Output of a DFT surrogate for materials that may not exist (not first-principles results):

Within ML-r²SCAN+rVV10, CaHgSe3S2Cl2 (space group P2/m, #10) is found to have an estimated E_gap of 1.7 eV.